formula & method & remark & density [g cm⁻³] \\
\hline
amorphous Zn50Fe32Mg18 oxide & ML-r²SCAN+rVV10 & a learned potential made the glass & 4.96 \\